ML-r²SCAN+rVV10 with HSE06 band edges gives F-43m CdS(110) on Fd-3m Si(110), fit 2 an E_v(CdS) - E_v(Si) of -1.6 eV.
ML-r²SCAN+rVV10 with HSE06 band edges gives Fm-3m AgCl(100) on top of R-3m Th3N4(0001) an E_v(AgCl) - E_v(Th3N4) of -1.2 eV.